Machine-learning estimates, not calculations

ML-predicted r²SCAN+rVV10 run on Im-3m Fe(110) on P4/mmm BaNb4O6(100) finished: W_sep = 3.5 J/m²
ML-predicted r²SCAN+rVV10 run on P6422 TaSi2(10-10) on Fm-3m Al(100) finished: W_sep = 2.8 J/m²
ML-predicted r²SCAN+rVV10 run on hexagonal NiAs(10-10)/hexagonal Dy(0001) finished: W_sep = 3.2 J/m²
ML-predicted r²SCAN+rVV10 run on orthorhombic Ir3Si4(100)/orthorhombic SrNbO3(010) finished: W_sep = 2.2 J/m²